Machine-learning estimates for possibly hypothetical materials (not calculations):

Within ML-HSE, Ca2YCu2Si2S [P31m] is found to have an estimated bandgap of 0.0 eV.